Calculated results with some random noise added

compound & symmetry & system & functional & remark & result \\
\hline
m-zirconium(IV) oxide & - & nitrogen-yttrium pair (N_O–Y_Zr) & approximate HSE & N_O–Y_Zr(+6) has rearranged away from the named sites; the host may rearrange around N_O–Y_Zr(+6); N_O–Y_Zr(+6) may not be converged; the host may rearrange around Y_Zr(+1) & binding energy of the complex ((N_O-Y_Zr)[6+] formed from N_O[5+] + Y_Zr[+], energy cost of separating the pair) 1.43 eV \\
4H-SiC & P63mc & O on C's site next to interstitial F & approximate HSE & - & binding energy of the complex ((O_C-F_i)[+] formed from O_C[2+] + F_i[-], energy cost of separating the pair) 3.13 eV \\
wurtzite aluminium nitride & #186 & calcium-zirconium pair (Ca_Al–Zr_Al) & approximate HSE & - & binding energy of the complex ((Ca_Al-Zr_Al)[0] formed from Ca_Al[-] + Zr_Al[+], energy cost of separating the pair) 0.35 eV \\
HfZrO4 (hafnium zirconate) & #7 & nitrogen-silicon pair (N_O–Si_Hf), ordered alloy phase & approximate HSE & - & binding energy of the complex ((N_O-Si_Hf)[3+] formed from N_O[3+] + Si_Hf[0], energy cost of separating the pair) 2.24 eV \\
ferroelectric orthorhombic hafnium(IV) oxide & - & magnesium-scandium pair (Mg_Hf–Sc_Hf) & approximate HSE & the host may rearrange around Mg_Hf(0) & binding energy of the complex ((Mg_Hf-Sc_Hf)[-] formed from Mg_Hf[0] + Sc_Hf[-], energy cost of separating the pair) 0.84 eV \\
alpha-Al2O3 & R-3c & Hf on Al's site next to interstitial H & approximate HSE & - & binding energy of the complex ((Hf_Al-H_i)[-] formed from Hf_Al[0] + H_i[-], energy cost of separating the pair) 1.94 eV \\
ZrSiO4 (zirconium(IV) silicate) & #141 & vacancy-vacancy pair (Vac_O–Vac_O) & approximate HSE & - & binding energy of the complex ((Vac_O-Vac_O)[4+] formed from Vac_O[2+] + Vac_O[2+], energy cost of separating the pair) 1.08 eV \\
2H-moly disulfide & - & carbon-vacancy pair (C_S–Vac_Mo) & approximate HSE & C_S–v_Mo(-2) can rearrange into a lower defect; C_S–v_Mo can rearrange into a lower defect & binding energy of the complex ((C_S-Vac_Mo)[2-] formed from C_S[-] + Vac_Mo[-], energy cost of separating the pair) 1.73 eV \\
h-boron nitride & - & magnesium-vacancy pair (Mg_B–Vac_N) & approximate HSE & - & binding energy of the complex (neutral defects, energy cost of separating the pair) 6.3 eV \\
alpha-quartz silicon(IV) oxide & - & germanium-vacancy pair (Ge_Si–Vac_Si) & approximate HSE & a lower state of Ge_Si–v_Si(+1) may be missing; Ge_Si–v_Si can rearrange into a lower defect & trap level Et − Ev (+/0) 1.58 eV \\
fluorite-type calcium difluoride & #225 & interstitial phosphorus diffusion, 5+ charge state & approximate r²SCAN & 7 of the search's elastic bands or relaxations gave no result, which could hide a lower path; In r2SCAN a form with the displaced host atom further from the guest, or the host further rearranged, lies up to 0.1 eV below the lowest compact form; In r2SCAN the search met a form with two or more host atoms on other elements' sites, 2.6 eV under the path's top & 3D migration barrier 3.2 eV \\